Rough figures, taken from calculations and perturbed at random

compound & space group & case & functional & remark & result \\
\hline
wurtzite GaN & P63mc & P_N-N_i pair & approximate HSE06 & - & binding energy associated with P_N(0) + N_i(0) → P_N–N_i(0) 0.28 eV \\
monoclinic HfO2 & - & nearest-neighbour pair of a single N atom replacing O and the O vacancy & approximate HSE06 & at or just beyond a band edge in HSE06 & thermodynamic -2/-3 level above the valence band 5.41 eV \\
alpha-Al2O3 & R-3c & Mg atom occupying an Al site paired with a V_Al vacancy & approximate HSE06 & Mg_Al–v_Al(+2) can rearrange into a lower defect; the host may rearrange around Mg_Al–v_Al(+2); Mg_Al–v_Al can rearrange into a lower defect; v_Al(+3) can rearrange into a lower defect; the host may rearrange around v_Al(+3); v_Al can rearrange into a lower defect & binding energy when E_F lies at the valence band's top 0.45 eV \\
Hf0.5Zr0.5O2 in hafnia's polar orthorhombic form, with Hf and Zr in alternate (001) planes & - & W_Hf-V_Hf complex & approximate HSE06 & W_Hf–v_Hf can rearrange into a lower defect; v_Hf(0) can rearrange into a lower defect; the host may rearrange around v_Hf(0); v_Hf can rearrange into a lower defect; a level of W_Hf–v_Hf may be missing & charge-neutral pair binding energy 4.29 eV \\